Estimated by a model fitted to DFT

surrogate r2SCAN+rVV10 predicts that Ni(111)/Sr2Ge(001) (remark: this method failed a lab check: work of separation) has a work of separation of 1.99 J/m2.
surrogate r2SCAN+rVV10 gives YGe(001)/Pd2B(010) a work of separation of 2.5 J/m2.
surrogate r2SCAN+rVV10 gives Ibam SiSe2(010) on Ima2 Ba2In2O5(100) a work of separation of 1.53 J/m2.
surrogate r2SCAN+rVV10 predicts that P42/mnm CrO2(101) on Pnma Ni3B(010) has a work of separation of 3.36 J/m2.
surrogate r2SCAN+rVV10 predicts that HoAs(100)/HfGe2(010) has a work of separation of 1.53 J/m2.
surrogate r2SCAN+rVV10 gives Im-3m W(111) on P21/c Ba2TiO4(001) (remark: this method failed a lab check: work of separation) a work of separation of 1.34 J/m2.
surrogate r2SCAN+rVV10 gives Zn(0001)/BaWO4(101) (scheelite structure) (remark: this method failed a lab check: a work of adhesion's change between two substrates) a work of separation of 0.36 J/m2.
surrogate r2SCAN+rVV10 predicts that VTc(111)/Hf3Te2(001) has a work of separation of 1.96 J/m2.
surrogate r2SCAN+rVV10 predicts that NiMnSb(100)/ScPd3(111) has a work of separation of 3.11 J/m2.
surrogate r2SCAN+rVV10 predicts that cubic TaN(100)/VB2(10-12) has a work of separation of 4.38 J/m2.
surrogate r2SCAN+rVV10 gives Ir(001)/N-ended Ta2N(−12−11) (ε-Fe2N structure) (remark: this method has passed no lab check, and failed one on pairs that react) a work of separation of 5.09 J/m2.
surrogate r2SCAN+rVV10 gives Rh2P(110)/NaI(110) (remark: this method failed a lab check: work of separation) a work of separation of 0.65 J/m2.
surrogate r2SCAN+rVV10 predicts that I4/mmm In(101) on Pnma GeSe(100) (remark: this method failed a lab check: work of separation) has a work of separation of 0.56 J/m2.
surrogate r2SCAN+rVV10 gives P4/nmm PrOCl(001) on Immm Li2PdO2(001) a work of separation of 0.28 J/m2.
surrogate r2SCAN+rVV10 gives Li(110)/B-ended ZrB2(0001) (aluminium diboride structure) (remark: this method has passed no lab check, and failed one on pairs that react) a work of separation of 4.38 J/m2.
surrogate r2SCAN+rVV10 predicts that R-3m PtTe(0001) on Cmcm Sr2Ta2O7(010) (remark: this method failed a lab check: work of separation) has a work of separation of 0.36 J/m2.
surrogate r2SCAN+rVV10 predicts that LaSe(100)/TiIr3(100) has a work of separation of 2.76 J/m2.
surrogate r2SCAN+rVV10 gives NbP(101)/CuS(0001) a work of separation of 2.15 J/m2.
surrogate r2SCAN+rVV10 predicts that Ta(110)/ZnAl2S4(110) (remark: this method failed a lab check: work of separation) has a work of separation of 2.18 J/m2.
surrogate r2SCAN+rVV10 predicts that AgSbF6(110)/IrSb3(110) has a work of separation of 0.72 J/m2.
surrogate r2SCAN+rVV10 predicts that ThRh3(110)/TiPtGe(100) (remark: this method failed a lab check: work of separation) has a work of separation of 3.97 J/m2.
surrogate r2SCAN+rVV10 gives W2B(101)/Pd(100) a work of separation of 5.14 J/m2.
surrogate r2SCAN+rVV10 gives Ir2P(111)/YTaO4(010) (remark: this method failed a lab check: work of separation) a work of separation of 0.92 J/m2.
surrogate r2SCAN+rVV10 predicts that RhSi(100)/LaTe(100) has a work of separation of 2.03 J/m2.